Formula, Space group, Functional, Absorptive part of the interband relative permittivity at 5 eV
Ba2Bi3Ga4Ge, No. 115, ML-r2SCAN meta-GGA, 5.91